formula	symmetry	system	functional	remark	result
In0.5625Al0.4375P/Zn0.8125Cd0.125Mg0.0625Se on In0.75Ga0.25P(001)	-	-	ML-HSE06 + SOC	this method failed a lab check	conduction band discontinuity ΔEc (positive if higher in the second layer) -0.3 eV
ordered Pa5Sn0.5Ge1.5Pt2	Imm2, #44	-	ML-DFT-r2SCAN	-	bulk modulus B 120 GPa
Ba4As2Se	Cc, #9	native Se interstitial	ML-r2SCAN+rVV10 with HSE06 band edges	further charges may be stable	ε(0/−) − Ev 1.1 eV
Ge0.28Sb0.15Te0.16Se0.41 glass	-	-	ML-r2SCAN+rVV10	a learned potential made the glass	mass density (ρ) 5.0 g/cm3
Sc3InTe6	C2/c, #15	neutral Te vacancy, Te-rich	ML-DFT-r2SCAN	-	formation enthalpy 1.8 eV
1L-BiOBr on an As (01-12) electrode	-	-	ML-r2SCAN+rVV10 with HSE06 band edges	this method failed a lab check	Schottky barrier to the conduction band -0.2 eV
Ni2B in contact with c-BN (001)	-	-	ML-DFT-r2SCAN	-	areal energy density of the interface 4.2 J/m2
junction between GaAs and In0.25Al0.75Sb grown on GaAs(110)	-	-	ML-HSE06 + SOC	this method failed a lab check	conduction band discontinuity ΔEc (positive if higher in the second layer) -0.2 eV
Sr2NiUO6	P4mm, #99	-	ML-DFT-r2SCAN	-	εs 17
Pd2RuAl3	P63/mmc, #194	-	ML-DFT-r2SCAN	-	bulk resistivity at room temperature 10 μΩ cm
BiLa3Se6	P21/m, #11	-	ML-DFT-r2SCAN	-	formation enthalpy -1.8 eV per atom
amorphous As35Te11Nb9Se45	-	-	ML-DFT-r2SCAN	a learned potential made the glass	static dielectric constant 15
K4BaSnTeSe4O20	Pc, #7	-	ML-DFT-r2SCAN	-	optical dielectric constant calculated with r2SCAN 2.8
InAs0.25P0.75/Al0.4375Ga0.5625As0.75Sb0.25 on InP(001)	-	-	ML-HSE06 + SOC	this method failed a lab check	valence band discontinuity ΔEv (positive if higher in the first layer) -0.4 eV
Ga4GeO8 (20-1) [C2/m] with a LiI (111) [Fm-3m] overlayer	-	-	ML-r2SCAN+rVV10 with HSE06 band edges	-	valence band discontinuity ΔEv (positive if higher in the film) 3.8 eV
Cr (110)–Si3N4 (0001) (β-silicon nitride type) interface	-	-	ML-r2SCAN+rVV10	this method failed a lab check	interfacial cleavage energy 3.0 J/m2